Surrogate-model predictions

{"compound": "Fm-3m HoTe(100) on Pnma Nb2C(201)", "method": "ML-r2SCAN+rVV10", "work of separation [J/m²]": 2.1}
{"compound": "PdTe(0001)/Ni3Ge(100) junction", "method": "ML-r2SCAN+rVV10", "work of separation [J/m²]": 3.3}
{"compound": "Ta(110)/SrSb2O6(10-12) junction", "method": "ML-r2SCAN+rVV10", "remark": "this method failed a lab check: work of separation", "work of separation [J/m²]": 3.2}
{"compound": "V3Ge(110)/LiZnN(110) junction", "method": "ML-r2SCAN+rVV10", "remark": "this method failed a lab check: work of separation", "work of separation [J/m²]": 3.5}
{"compound": "Ru(0001) on Sn-ended Ti2SnC(0001) (211 MAX structure)", "method": "ML-r2SCAN+rVV10", "remark": "this method has passed no lab check, and failed one on pairs that react", "work of separation [J/m²]": 3.9}
{"compound": "Bi12GeO20(100)/Bi12SiO20(100) junction", "method": "ML-r2SCAN+rVV10", "work of separation [J/m²]": 1.1}
{"compound": "HfMo2(110)/Tc(10-10) junction", "method": "ML-r2SCAN+rVV10", "work of separation [J/m²]": 5}
{"compound": "Fddd TiGe2(111) on I-42d MgGeP2(110)", "method": "ML-r2SCAN+rVV10", "remark": "this method failed a lab check: work of separation", "work of separation [J/m²]": 1.3}
{"compound": "Sb2Te3(0001)/hexagonal CdS(0001)A junction", "method": "ML-r2SCAN+rVV10", "work of separation [J/m²]": 0.2}
{"compound": "Ti2C(100)/ZnTe(100) junction", "method": "ML-r2SCAN+rVV10", "remark": "this method failed a lab check: work of separation", "work of separation [J/m²]": 1.6}
{"compound": "TaIrTe4(001)/BiI3(0001) junction", "method": "ML-r2SCAN+rVV10", "remark": "this method failed a lab check: work of separation", "work of separation [J/m²]": 0.2}
{"compound": "PdGa(110)/LaZn5(11-21) junction", "method": "ML-r2SCAN+rVV10", "work of separation [J/m²]": 2.8}